Task: estimate the ML-HSE06+SOC result for GaSb/In0.5625Al0.3125Ga0.125As0.75Sb0.25 on InAs(001) (remark: this method failed a lab check).
Answer: conduction band offset (In₀.₅₆₂₅Al₀.₃₁₂₅Ga₀.₁₂₅As₀.₇₅Sb₀.₂₅ relative to GaSb) -0.46 eV

Task: estimate the ML-r2SCAN result for the Fe₆GaGe (111) surface [P4/mmm].
Answer: work function Φ 4.26 eV

Task: estimate the ML-r2SCAN result for Lu₂O₅Ti [Ama2].
Answer: total (electronic + ionic) dielectric constant 15.2

Task: estimate the ML-r2SCAN result for Ba2Sc10Ge10O37 [P21/c].
Answer: effective mass of holes 11.2 m0

Q: What does ML-r2SCAN with HSE06 band edges give for ZrB12 on Ge(110) (remark: this method failed a lab check)?
A: The electron Schottky barrier is 0.45 eV.

Q: What does ML-HSE06+SOC give for the interface of Ga₀.₆₈₇₅Al₀.₃₁₂₅Sb with Cd₀.₀₆₂₅Mg₀.₉₃₇₅S₀.₅Te₀.₅, coherently strained to (001)-oriented InAs (remark: this method failed a lab check)?
A: The conduction band offset (Cd₀.₀₆₂₅Mg₀.₉₃₇₅S₀.₅Te₀.₅ relative to Al₀.₃₁₂₅Ga₀.₆₈₇₅Sb) is 0.15 eV.

Q: What does ML-r2SCAN give for Ca₅Co₆Rh₆Ta₂Y₅ [Pnma]?
A: The G is 32.5 GPa.

Q: What does ML-r2SCAN give for 6H-SiC(0001̄) covered by NbN?
A: The interfacial energy σ is -0.10 J m⁻².

Task: estimate the ML-r2SCAN result for 4H-SiC(0001̄) covered by MoN.
Answer: interfacial energy σ -2.77 J m⁻²

Task: estimate the ML-r2SCAN result for Ge₇Mg₄Ni [P3̄m1].
Answer: G 24.2 GPa

Q: What does ML-r2SCAN give for Ca₅Lu₂O₁₆Si₄ [Ia3̄d]?
A: The B0 is 122 GPa.

Task: estimate the ML-r2SCAN result for Zr3TeSn4O12 [Pm].
Answer: B0 99 GPa